compound & theory & remark & barrier height Φ_Bn [eV] \\
\hline
platinum disulfide monolayer on a ruthenium(10-10) electrode & ML-r2SCAN+rVV10 with HSE06 band edges & this method failed a lab check & 1.60 \\
antimony telluride monolayer on a palladium(100) electrode & ML-r2SCAN+rVV10 with HSE06 band edges & this method failed a lab check & 0.03 \\
monolayer GeS on Sn(100) & ML-r2SCAN+rVV10 with HSE06 band edges & this method failed a lab check & 1.02 \\
monolayer SnS2 on Cu(111) & ML-r2SCAN+rVV10 with HSE06 band edges & this method failed a lab check & 0.25 \\
indium monoselenide monolayer on a copper(110) electrode & ML-r2SCAN+rVV10 with HSE06 band edges & this method failed a lab check & 0.18 \\
monolayer PdSe2 on Y(10-10) & ML-r2SCAN+rVV10 with HSE06 band edges & this method failed a lab check & 1.17 \\
h-BN monolayer on a PtTe electrode & ML-r2SCAN+rVV10 with HSE06 band edges & this method failed a lab check & 3.58 \\
MoSi2N4 monolayer on a ruthenium dioxide (110) electrode & ML-r2SCAN+rVV10 with HSE06 band edges & this method failed a lab check & 1.49 \\
zirconium disulfide monolayer on an indium(001) electrode & ML-r2SCAN+rVV10 with HSE06 band edges & this method failed a lab check & 0.31 \\
hafnium diselenide monolayer on a vanadium disulfide electrode & ML-r2SCAN+rVV10 with HSE06 band edges & this method failed a lab check & 0.77 \\
hafnium disulfide monolayer on a vanadium nitride (100) electrode & ML-r2SCAN+rVV10 with HSE06 band edges & this method failed a lab check & 0.26 \\
bismuth selenide monolayer on a palladium(111) electrode & ML-r2SCAN+rVV10 with HSE06 band edges & this method failed a lab check & -0.49 \\
monolayer HfSe2 on NbN(100) & ML-r2SCAN+rVV10 with HSE06 band edges & this method failed a lab check & 0.15 \\
h-BN monolayer on a nickel ditelluride electrode & ML-r2SCAN+rVV10 with HSE06 band edges & this method failed a lab check & 3.41 \\
tin diselenide monolayer on a zirconium nitride (100) electrode & ML-r2SCAN+rVV10 with HSE06 band edges & this method failed a lab check & 0.00 \\
tin monoxide monolayer on a cobalt disilicide (111) electrode & ML-r2SCAN+rVV10 with HSE06 band edges & this method failed a lab check & 1.58 \\
arsenene monolayer on a nickel disilicide (110) electrode & ML-r2SCAN+rVV10 with HSE06 band edges & this method failed a lab check & 0.68 \\
antimony telluride monolayer on an iron(110) electrode & ML-r2SCAN+rVV10 with HSE06 band edges & this method failed a lab check & -0.25 \\
bismuth oxybromide monolayer on a tantalum diselenide electrode & ML-r2SCAN+rVV10 with HSE06 band edges & this method failed a lab check & 0.73 \\
zirconium disulfide monolayer on a hafnium ditelluride electrode & ML-r2SCAN+rVV10 with HSE06 band edges & this method failed a lab check & 0.26 \\
monolayer BiOI on RuAl(110) & ML-r2SCAN+rVV10 with HSE06 band edges & this method failed a lab check & -0.47 \\
monolayer SnSe2 on TiN(110) & ML-r2SCAN+rVV10 with HSE06 band edges & this method failed a lab check & 0.12 \\
WSi2N4 monolayer on a tantalum nitride (110) electrode & ML-r2SCAN+rVV10 with HSE06 band edges & this method failed a lab check & 0.46 \\
bismuth selenide monolayer on a scandium(0001) electrode & ML-r2SCAN+rVV10 with HSE06 band edges & this method failed a lab check & -0.56 \\